Machine-learning estimates, not calculations

Calculations on Pt(111)/WO3(−101) (monoclinic tungsten trioxide structure) with estimated r²SCAN+rVV10 (remark: this method failed a lab check: a work of adhesion's change between two substrates) yield an ideal work of separation of 0.53 J m-2.
With estimated r²SCAN+rVV10, we obtain for a film of LiCl(100) (Fm-3m) on Mg3NF3(100) (Pm-3m) an ideal work of separation of 0.53 J m-2.
With estimated r²SCAN+rVV10, we obtain for Al(111) on In2O3(11−20) (corundum structure) (remark: this method failed a lab check: a work of adhesion's change between two substrates) an ideal work of separation of 1.91 J m-2.
Calculations on P-62m TaN(11-20) on P-3m1 BaMg2Bi2(10-11) with estimated r²SCAN+rVV10 (remark: this method failed a lab check: work of separation) yield an ideal work of separation of 1.12 J m-2.
Calculations on a film of HoRh(110) (Pm-3m) on Rb2Te(110) (Fm-3m) with estimated r²SCAN+rVV10 (remark: this method failed a lab check: work of separation) yield an ideal work of separation of 0.76 J m-2.
Calculations on Fm-3m Co(110) on Pm-3n W(111) with estimated r²SCAN+rVV10 yield an ideal work of separation of 5.58 J m-2.
Calculations on CoAl(110)/SrMoO4(112) (scheelite structure) with estimated r²SCAN+rVV10 (remark: this method failed a lab check: a work of adhesion's change between two substrates) yield an ideal work of separation of 0.87 J m-2.
Calculations on a film of PdSb2(100) (Pa-3) on CuMnAs(100) (P4/nmm) with estimated r²SCAN+rVV10 yield an ideal work of separation of 1.53 J m-2.
Calculations on I4/mmm In(001) on F-43m CdTe(110) with estimated r²SCAN+rVV10 (remark: this method failed a lab check: work of separation) yield an ideal work of separation of 0.49 J m-2.
Calculations on a film of Cu2GeTe3(010) (Imm2) on Al(110) (Fm-3m) with estimated r²SCAN+rVV10 yield an ideal work of separation of 0.91 J m-2.
With estimated r²SCAN+rVV10, we obtain for TiAl(101) on NiSi(111) (MnP structure) (remark: this method has passed no lab check, and failed one on pairs that react) an ideal work of separation of 3.42 J m-2.
Calculations on a film of ZrAl3(101) (I4/mmm) on KBiS2(10-14) (R-3m) with estimated r²SCAN+rVV10 (remark: this method failed a lab check: work of separation) yield an ideal work of separation of 1.54 J m-2.
Calculations on a film of TiAl(110) (P4/mmm) on Ag2F(10-10) (P-3m1) with estimated r²SCAN+rVV10 yield an ideal work of separation of 3.03 J m-2.
Calculations on a film of Co2FeAl(110) (Fm-3m) on Sc4C3(110) (I-43d) with estimated r²SCAN+rVV10 (remark: this method failed a lab check: work of separation) yield an ideal work of separation of 2.95 J m-2.
With estimated r²SCAN+rVV10, we obtain for a film of Ru(0001) (P63/mmc) on CaGe2O5(010) (P-1) (remark: this method failed a lab check: work of separation) an ideal work of separation of 1 J m-2.
Calculations on a film of Ag2ZnSnS4(110) (I-42m) on ZrS2(0001) (P-3m1) with estimated r²SCAN+rVV10 yield an ideal work of separation of 0.3 J m-2.
With estimated r²SCAN+rVV10, we obtain for Pt(111)/Pd2Si(0001) (Fe2P structure) (remark: this method has passed no lab check, and failed one on pairs that react) an ideal work of separation of 3.52 J m-2.
Calculations on Cmcm ZrTe5(010) on Pnma YCuS2(001) with estimated r²SCAN+rVV10 (remark: this method failed a lab check: work of separation) yield an ideal work of separation of 0.47 J m-2.
With estimated r²SCAN+rVV10, we obtain for a film of TaN(11-20) (P-6m2) on Cu2CdSiSe4(010) (Pmn21) (remark: this method failed a lab check: work of separation) an ideal work of separation of 1.62 J m-2.
Calculations on a film of Sb2TeSe2(0001) (R3m) on GaS(0001) (P63/mmc) with estimated r²SCAN+rVV10 yield an ideal work of separation of 0.21 J m-2.
With estimated r²SCAN+rVV10, we obtain for P63/mmc Ti2AlC(0001) on R-3m Ba3P2O8(0001) (remark: this method failed a lab check: work of separation) an ideal work of separation of 0.44 J m-2.
With estimated r²SCAN+rVV10, we obtain for I4/m Ti4O5(101) on Pm-3m LuPd(100) an ideal work of separation of 2.83 J m-2.
Calculations on a film of LiH(100) (Fm-3m) on KCl(100) (Fm-3m) with estimated r²SCAN+rVV10 yield an ideal work of separation of 0.16 J m-2.
With estimated r²SCAN+rVV10, we obtain for a film of Pm(0001) (P63/mmc) on CaZnF4(101) (I41/a) (remark: this method failed a lab check: work of separation) an ideal work of separation of 1.87 J m-2.